Machine-learning estimates, not calculations

Q: What does surrogate r2SCAN+rVV10 give for Pnma YF3(010) deposited on Fd-3m La2Hf2O7(110)?
A: The ideal work of separation (W_sep) is 0.79 J/m2.